Estimated by a model fitted to DFT

tetragonal Hf2Si(001) on tetragonal Mn2Au(001) was studied in ML-r2SCAN+rVV10, where its separation work equals 3.62 J/m². tetragonal MoO2(100) on tetragonal CdZnTe2(100) [zincblende (110)] was studied in ML-r2SCAN+rVV10 (remark: this method failed a lab check: work of separation), where its separation work equals 0.27 J/m². bcc W(110) on monoclinic Lu2WO6(001) was studied in ML-r2SCAN+rVV10 (remark: this method failed a lab check: work of separation), where its separation work equals 2.54 J/m². Within ML-r2SCAN+rVV10, hexagonal WN(0001) on tetragonal Nb3Si(100) is found to have a separation work of 5.42 J/m².